Values estimated by a neural network:

When the (301) surface plane of YbSi3 (I4/mmm) is calculated with ML-r²SCAN, the electron work function is 3.95 eV.
We ran ML-r²SCAN on CuZn2Ca4O7 (P-3m1) and found that its shear modulus μ is 52 GPa.
We ran ML-HSE06 on RhLiSrF6 (P312) and found that its ion-clamped dielectric constant is 2.22.
When Fd-3m ScNi2(100) on Fm-3m CaS(100) is calculated with ML-r²SCAN+rVV10 (remark: this method failed a lab check), the interface separation energy is 1.34 J/m².
We ran ML-r²SCAN+rVV10 on the Na–Tl antisite pair in Na36Tl7Te22 (Fm-3m) (charge: 0) and found that its site-exchange energy for two neighboring atoms is 0.22 eV.
When Cu6Ni2GeAuS8 (I-42m) is calculated with ML-r²SCAN, the bulk resistivity at room temperature is 83 μΩ-cm.
When the amorphous SiO2/HfO2 interface modified by an oxide layer of 50 at.% Li and 50 at.% Ta on a cation basis is calculated with ML-r²SCAN (remark: a learned potential made the glass; this method failed a lab check; the HfO2 is largely crystalline), the ΔVT is -0.634 V.
We ran an ML model of a learned potential on non-crystalline AlGeSbSe (atomic ratio Al:Ge:Sb:Se = 14:18:15:53) and found that its density (d) is 4.59 g/cm3.
We ran ML-r²SCAN on non-crystalline WBP (atomic ratio W:B:P = 32:41:27) (remark: a learned potential made the glass) and found that its formation energy is 0.01 eV/atom.
We ran ML-r²SCAN on the (101) surface plane of HgCa2Te3 (Pnma) and found that its surface energy σ is 0.34 J/m².
We ran ML-r²SCAN on an AlGe contact to CdTe(110) and found that its interfacial energy γ is 0.57 J/m².
When Mn2Zr (Fd-3m) is calculated with ML-r²SCAN, the unscreened plasma frequency is 2.59 eV.
We ran ML-r²SCAN on AuSn5AgMg5Sr (C2/m) and found that its B0 is 52 GPa.
When HfZn4Sc2O4S5 (I-4m2) is calculated with ML-r²SCAN, the predicted bandgap energy is 2.66 eV.
We ran ML-r²SCAN on the (010) surface of LaSiP3 (Pna21) (from the bulk band edges) and found that its valence band maximum below the vacuum level is 5.17 eV.
We ran ML-r²SCAN+rVV10 on the (111) surface plane of ordered K1.5Na1.5Bi (P4/nmm) (from the bulk band edges) and found that its valence band maximum below the vacuum level is 2.42 eV.
We ran ML-r²SCAN+rVV10 and PBEsol on TbCsSe4 (P4/nbm) and found that its static relative permittivity is 11.3.
When N2Pt3Sn5 (Cmc21) is calculated with ML-r²SCAN, the unscreened plasma frequency is 2.84 eV.
We ran ML-r²SCAN on a learned potential's paths on vacancy-mediated O self-diffusion in ferroelectric orthorhombic ZrO2 (ion charge: -2, path: the easiest) and found that its E_mig is 0.63 eV.
When the (10-11) surface of VCu2Bi (P-3) is calculated with ML-RPBE, the ΔE_ads(OH) at the RPBE level is -0.50 eV.
When C2/c Ta2O5(100) on P63/mmc AlTi4N3(0001) is calculated with ML-r²SCAN+rVV10 (remark: this method failed a lab check), the interface separation energy is 3.57 J/m².
When the (10-2) surface plane of K4SiO4 (P21/c) (from the bulk band edges) is calculated with ML-HSE06, the valence band maximum below the vacuum level is 3.77 eV.
When the point defect Si_B in Lu3B5O12 (Ia-3d) is calculated with ML-DD-RSH-CAM (remark: further charges may be stable), the donor level (0/1+) above Ev is 7.62 eV.
When W4Cr3 (C2/m) is calculated with ML-r²SCAN, the unscreened plasma frequency is 4.40 eV.